## amorphous SiO2/HfO2 interface modified by an oxide layer of 75 at.% B and 25 at.% Ge on a cation basis
ML-r2SCAN results
remark: a learned potential made the glass; this method failed a lab check; the HfO2 is largely crystalline
V_t shift: -0.151 V

## Hg1 Mg1 S4 Zn2 (I-42m)
ML-r2SCAN+rVV10 results
average linear thermal expansion coefficient at 300 K: 5.8 ×10⁻⁶ K⁻¹

## CuZn(110) on SrSnO3(001) (orthorhombic perovskite structure)
ML-r2SCAN+rVV10 with HSE06 band edges results
n-type SBH: 0.33 eV

## TiRh3 contact on 3C-SiC(110)
ML-r2SCAN with HSE06 band edges results
remark: this method failed a lab check
n-type SBH: 0.70 eV

## Ga1 La1 Pd1 Sn1 (P2/c)
ML-r2SCAN+rVV10 results
bulk elastic modulus: 87 GPa

## GdPd2In (Fm-3m), (100) surface
ML-r2SCAN results
electron work function: 4.08 eV

## β-(Al0.75Ga0.25)2O3/β-Al1.25In0.25Ga0.5O3 heterojunction on a (−201) β-AlGaO3 substrate
an ML model of a dielectric-dependent hybrid + SOC results
remark: this method failed a lab check
valence band step from β-Al1.25In0.25Ga0.5O3 to β-Al1.5Ga0.5O3: -0.35 eV

## Ho3NbO7 (P-1)
ML-HSE06 results
remark: 4f levels left out
estimated VBM–CBM gap: 4.40 eV

## Cr3MnB8 (R-3m), neutral Mn vacancy, Mn-rich
ML-r2SCAN results
formation enthalpy: 2.86 eV

## F4 Se1(103) slab (P2_12_12_1)
ML-r2SCAN+rVV10 results
IP: 8.81 eV

## amorphous W18.2Al14.9O46.8N20.1
ML-r2SCAN results
remark: a learned potential made the glass
static k value: 12.0

## amorphous B17.5Al9.8P9.1O63.6
ML-r2SCAN with HSE06's shift results
remark: a learned potential made the glass; this method failed a lab check
estimated Tauc band gap: 7.53 eV

## TeCr2(P2O7)2 (P-1), (001) surface, from the bulk band edges
ML-HSE06 results
IP: 7.93 eV

## CaMgMnO4F (C2/c), (10-1) surface, from the bulk band edges
ML-r2SCAN+U results
IP: 6.49 eV

## Bi26 Cs3 Li3 O43(101) slab (Pnma), from the bulk band edges
ML-r2SCAN results
IP: 4.82 eV

## O4 Pb2 Si1 (Pnma)
ML-r2SCAN results
estimated VBM–CBM gap: 3.25 eV

## amorphous B25.6Y9.6Al4.8O60
ML-r2SCAN+rVV10 results
remark: a learned potential made the glass
mass per unit volume: 3.19 g cm⁻³

## Mg(0001)–ML PtS2 interface
ML-r2SCAN+rVV10 with HSE06 band edges results
remark: this method failed a lab check
n-type SBH: 1.24 eV

## Cd0.875Mg0.125S0.8125Se0.1875/CdS heterojunction on a (001) ZnTe substrate
ML-HSE06 + SOC results
remark: this method failed a lab check
valence band step from CdS to Cd0.875Mg0.125S0.8125Se0.1875: 0.04 eV

## Nb5S4 (I4/m), neutral Nb vacancy, Nb-rich
ML-r2SCAN results
formation enthalpy: 0.88 eV

## B1 Cl1 F10 (P4/n)
ML-r2SCAN results
remark: without LO-TO splitting
top zone-centre optical mode: 1178 cm⁻¹

## Mn3 Mo1 O6 (P2_1/c)
ML-r2SCAN results
ion-clamped dielectric constant: 7.22

## KLi3In20Se32 (P-42m), Se vacancy, in the growth that favours it most
ML-r2SCAN+rVV10 with HSE06 band edges results
remark: further charges may be stable
formation energy with the Fermi level at midgap: 0.73 eV

## As2 Te3(100) slab (P2_1/m)
ML-r2SCAN+D4 results
IP: 4.95 eV

## NiGa2GeS6 (Pc)
ML-r2SCAN+U results
estimated VBM–CBM gap: 1.46 eV

## amorphous Ge39Al23Te38
ML-r2SCAN+rVV10 results
remark: a learned potential made the glass
elastic modulus: 46.5 GPa

## amorphous germanium-arsenic-selenium-sulfur (40 at.% Ge, 16 at.% As, 6 at.% Se and 38 at.% S)
ML-HSE06 results
remark: a learned potential made the glass
estimated band gap excluding tail states: 1.98 eV

## lanthanum in iridium at 450 K
ML-r2SCAN results
Gibbs energy of GB segregation: -2.18 eV

## amorphous N68Te32 oxide
ML-r2SCAN with HSE06's shift results
remark: a learned potential made the glass; this method failed a lab check
estimated Tauc band gap: 3.83 eV

## RuZn3 contact on Ge(110)
ML-r2SCAN results
interfacial energy: 0.85 J m⁻²

## AlWC2 (Pnma), (001) surface
ML-r2SCAN results
electron work function: 4.69 eV

## Mg1 N3 Ti2 (Fddd)
ML-r2SCAN results
shear modulus G: 197 GPa